# Surrogate-model predictions for possibly hypothetical materials (not first-principles results)

hexagonal InNb$_2$Pd$_9$ [P$\bar{6}$m2, #187] was studied in ML-r²SCAN, where its ρλ product along the best axis equals 19.1 ×10⁻¹⁶ Ω m².
monoclinic Ba$_4$Mg$_2$Ag$_3$Au$_9$ [P2$_1$, #4] was studied in ML-r²SCAN, where its ρλ product along the best axis equals 23.0 ×10⁻¹⁶ Ω m².